Estimates, from a fitted model

Columns: ML-estimated Debye temperature [K]; ML-estimated average atomic volume [Å³]; ML-estimated room-temperature thermal conductivity [W/(cm K)]; ML-estimated bulk modulus [GPa]; ML-estimated melting point [K]
Ce2RhGa12 = 290 18.9 0.17 86 1107
KCuGeTe3 = 160 30 0.0080 24.1 822
Sr3Cl2 (space group P4/mbm, no. 127) = 190 35 0.039 24.0 1138
TmSi3Ru = 380 16.3 0.16 137 1644
Ni0.57Cu0.43 = 410 11.3 1.1 166 1308
CaOs2P2 = 340 16.2 0.20 122 1950
Sr2CuTe0.51W0.49O6 = 390 12.5 0.021 132 1802
Mo4Mg2O = 380 14.8 0.17 181 1707